ML estimates for known or invented materials:

AlIn₆Mg₅ (#71); ML-r²SCAN; C_abs/V of a small sphere in water (400–700 nm): 4.69 μm²/μm³
Sc₆N₅F (#12); ML-r²SCAN; C_abs/V of a small sphere in water (400–700 nm): 7.88 μm²/μm³
AlTh₂C₂ (#139); ML-r²SCAN; C_abs/V of a small sphere in water (400–700 nm): 14.7 μm²/μm³
Zr3Rh2Pd (P4/mmm); ML-r²SCAN; C_abs/V of a small sphere in water (400–700 nm): 22.2 μm²/μm³
ZnPt3 (I4/mmm); ML-r²SCAN; C_abs/V of a small sphere in water (400–700 nm): 11.7 μm²/μm³
RuGa₂P (#38); ML-r²SCAN; C_abs/V of a small sphere in water (400–700 nm): 11.7 μm²/μm³
Pt2InSiTe4 (Fmm2); ML-r2SCAN+rVV10; C_abs/V of a small sphere in water (400–700 nm): 10.4 μm²/μm³
Ga₅Mg₂ (#12); ML-r²SCAN; C_abs/V of a small sphere in water (400–700 nm): 4.08 μm²/μm³
YZr2ScTe2As2 (R-3m); ML-r2SCAN+rVV10; C_abs/V of a small sphere in water (400–700 nm): 16.1 μm²/μm³
PdAgZn₄Be₂ScCe (#119); ML-r²SCAN; C_abs/V of a small sphere in water (400–700 nm): 21.3 μm²/μm³
Y₅CaS₆ (#12); ML-r²SCAN; C_abs/V of a small sphere in water (400–700 nm): 65.0 μm²/μm³
CuCaGe (I4/mmm); ML-r²SCAN; C_abs/V of a small sphere in water (400–700 nm): 20.0 μm²/μm³
PtV₃Zr₂ (#194); ML-r²SCAN; C_abs/V of a small sphere in water (400–700 nm): 13.1 μm²/μm³
GaY₆P₂Se₃ (#12); ML-r²SCAN; C_abs/V of a small sphere in water (400–700 nm): 16.1 μm²/μm³
Tc₂BaGe₂ (#139); ML-r²SCAN; C_abs/V of a small sphere in water (400–700 nm): 13.9 μm²/μm³
Zn₃NiY₄ (#123); ML-r²SCAN; C_abs/V of a small sphere in water (400–700 nm): 18.2 μm²/μm³